Approximate values from a learned model

Ni2InAlO5 (P-1); ML-r2SCAN+U (remark: without LO-TO splitting); highest optical phonon frequency at Γ: 726 1/cm